Values estimated by a neural network for real and hypothetical materials (not calculations):

| Formula | Space group | Theory | Remark | Result |
|---|---|---|---|---|
| KBr(110) deposited on Cu2MgSiS4(110) | - | ML-r2SCAN+rVV10 | this method failed a lab check | ideal work of separation 0.34 J/m^2 |
| Sn4Bi | R-3m | ML-r2SCAN+rVV10 | - | G 21.4 GPa |